Estimated by a model fitted to DFT

TiO2(100) (P42/mnm)/cubic RuSi(100); ML-predicted r2SCAN+rVV10; work of separation: 0.9 J/m²
cubic RbF(100)/fluorite CaF2(110); ML-predicted r2SCAN+rVV10; work of separation: 0.5 J/m²
fcc Co(111)/monoclinic HfZrO4(001) [ferroelectric hafnia (100)]; ML-predicted r2SCAN+rVV10 (remark: this method failed a lab check: work of separation); work of separation: 1.5 J/m²
Fm-3m ScSe(100) on I4/mmm Pt2Si(100); ML-predicted r2SCAN+rVV10; work of separation: 2.3 J/m²
tetragonal NbAs(103)/orthorhombic V3B4(001); ML-predicted r2SCAN+rVV10; work of separation: 3.6 J/m²
trigonal Te(10-10)/tetragonal KN3(100); ML-predicted r2SCAN+rVV10; work of separation: 0.2 J/m²
I4/mmm OsAl2(001) on Pmn21 AgCd2GaS4(100); ML-predicted r2SCAN+rVV10; work of separation: 1.5 J/m²
orthorhombic YGe3(010)/C15 ScNi2(100); ML-predicted r2SCAN+rVV10; work of separation: 3.1 J/m²
rutile IrO2(101)/trigonal La2O3(0001); ML-predicted r2SCAN+rVV10 (remark: this method failed a lab check: work of separation); work of separation: 1.8 J/m²
tetragonal Y2BiO2(101)/rhombohedral RbYS2(0001); ML-predicted r2SCAN+rVV10 (remark: this method failed a lab check: work of separation); work of separation: 0.7 J/m²
P21/c Pt5Se4(001) on I-42d CuGaSe2(110); ML-predicted r2SCAN+rVV10 (remark: this method failed a lab check: work of separation); work of separation: 0.6 J/m²
cubic Nb3Ge(110)/cubic CdTe(110); ML-predicted r2SCAN+rVV10 (remark: this method failed a lab check: work of separation); work of separation: 1.9 J/m²
cubic Co2MnSi(110)/perovskite YCrO3(001); ML-predicted r2SCAN+rVV10 (remark: this method failed a lab check: work of separation); work of separation: 1.8 J/m²
bcc Li(110)/cubic FeNi3(111); ML-predicted r2SCAN+rVV10; work of separation: 2.3 J/m²
Zr(0001) on BeAl2O4(101) (olivine structure); ML-predicted r2SCAN+rVV10 (remark: this method failed a lab check: a work of adhesion's change between two substrates); work of separation: 2.3 J/m²
Pm-3m PrCd(111) on Pm-3m YbPd(111); ML-predicted r2SCAN+rVV10; work of separation: 2.6 J/m²
cubic Pd13Te3(100)/cubic VN(100); ML-predicted r2SCAN+rVV10; work of separation: 2 J/m²
tetragonal CoGa3(001)/fcc Cu(111); ML-predicted r2SCAN+rVV10; work of separation: 2.8 J/m²
L12 ThRh3(100)/cubic SrZrO3(100); ML-predicted r2SCAN+rVV10 (remark: this method failed a lab check: work of separation); work of separation: 2.2 J/m²
zircon-type CaCrO4(110)/orthorhombic Al4CO4(110); ML-predicted r2SCAN+rVV10; work of separation: 1.1 J/m²
orthorhombic IrGe(011)/cubic AlP(100); ML-predicted r2SCAN+rVV10 (remark: this method failed a lab check: work of separation); work of separation: 2.2 J/m²
orthorhombic Ru5Si3(010)/hexagonal CrSi2(10-10); ML-predicted r2SCAN+rVV10 (remark: this method failed a lab check: work of separation); work of separation: 4.9 J/m²
fcc Au(100)/orthorhombic Rh2O3(001); ML-predicted r2SCAN+rVV10 (remark: this method failed a lab check: work of separation); work of separation: 1.9 J/m²
orthorhombic HfSi2(010)/orthorhombic Ag2O3(010); ML-predicted r2SCAN+rVV10 (remark: this method failed a lab check: work of separation); work of separation: 10 J/m²
cubic Ge(110)/cubic K2PdCl6(110); ML-predicted r2SCAN+rVV10; work of separation: 1.2 J/m²
tetragonal ZrS(001)/Pu2C3-type Y2C3(100); ML-predicted r2SCAN+rVV10; work of separation: 1.5 J/m²
P-6m2 WC(11-20) on Fd-3m SrPd2(110); ML-predicted r2SCAN+rVV10; work of separation: 3.1 J/m²
Cmcm VB(111) on R3m GeTe(11-20); ML-predicted r2SCAN+rVV10 (remark: this method failed a lab check: work of separation); work of separation: 1.9 J/m²
zinc-blende ZnTe(110)/monoclinic BiS2(10-1); ML-predicted r2SCAN+rVV10; work of separation: 0.4 J/m²
Bi(0001) deposited on Sr-terminated cubic perovskite-type SrVO3(001); ML-predicted r2SCAN+rVV10 (remark: this method has passed no lab check, and failed one on pairs that react); work of separation: 0.6 J/m²
Au(001) deposited on A-type sesquioxide-type La2O3(0001); ML-predicted r2SCAN+rVV10 (remark: this method failed a lab check: a work of adhesion's change between two substrates); work of separation: 0.9 J/m²
WC-type ZrTe(10-11)/trigonal GeO2(10-10); ML-predicted r2SCAN+rVV10 (remark: this method failed a lab check: work of separation); work of separation: 3.3 J/m²